Machine-learning estimates, not calculations

| Formula | Case | Method | Binding energy with pair and constituents neutral [eV] |
|---|---|---|---|
| 4H-SiC | arsenic atom occupying a carbon site paired with arsenic in place of one carbon atom | ML-estimated HSE06 | -0.34 |